Neural-network predictions for possibly hypothetical materials (not first-principles results):

ML-r2SCAN+U and HSE06 run on Pb₆CdO₈ (Fm-3m) finished: electronic polarisability = 44 Å³ per formula unit
ML-r2SCAN+rVV10 run on Rb₂ZrBr₆ (Fm-3m) finished: mean phonon frequency = 96 cm-1
ML-r2SCAN+rVV10 run on TaO₂(100) (P4₂/mnm)/Ti₄O₅(101) (I4/m) finished: shortest distance across = 1.9 Å
ML-DFT-r2SCAN run on Ga5Cu18Ir10 (P-1) finished: states at the Fermi level = 0.45 per eV per atom
ML-DFT-r2SCAN run on La₃RhO₆ (R-3) finished: hole density of states mass = 11 m_e
ML-DFT-r2SCAN run on Ni₂IrGe₂ (C2/m) finished: resistivity times mean free path along worst axis = 22 ×10⁻¹⁶ Ω m²
ML-r2SCAN+rVV10 run on RhPSeS3 (P1), at 300 K finished: frequency below which heat is carried (50%) = 50 cm-1
ML-DFT-r2SCAN run on Sr6MgSi2 (Immm) finished: elastic constant (C44) = 14 GPa
ML-DFT-r2SCAN run on Ca₆Hf₃Zr₆Bi₈N₄ (P2₁/m) finished: volume = 24 Å³/atom
ML-r2SCAN+rVV10 run on amorphous Sb35Ge10Se31Te24 (remark: a learned potential made the glass) finished: mean bond length = 2.72 Å
ML-DD-r2SCANH with spin-orbit coupling run on Cu₄ZrSe₄ (I-42m) finished: excess of the least direct gap over the band gap by DD-r2SCANH = 0.07 eV
ML-DFT-r2SCAN run on Rb₄ScSi₄B₃O₁₆ (Pna2₁) finished: refractive index = 1.61